orthorhombic CsOCP in Ima2, orthorhombic; ML-r2SCAN; mean electron mass: 0.87 electron masses
MgGa2Se4 in R-3m; ML-r2SCAN+rVV10; mean electron mass: 0.148 electron masses